Estimated by a model fitted to DFT

fluorite CaF2, 0 state of Sn_Ca + V_Ca complex | ML-HSE06 | migration enthalpy 2.45 eV
HfZrO4 [Pc], V_O-F_i pair, an ordered alloy | estimated HSE06 (remark: shallow levels aren't counted) | ε(-1/-3) referenced to the valence band edge 5.28 eV
silicon, Be_Si-Be_Si pair | ML-estimated HSE06 | binding energy (positive if they attract) (Be_Si(-2) + Be_Si(-2) + 3 h⁺ → Be_Si–Be_Si(-1)) -0.15 eV
bixbyite In2O3, P on In's site next to Zr on In's site | ML-estimated HSE06 (remark: shallow levels aren't counted) | energy of the +3/+1 transition above the valence band top 2.24 eV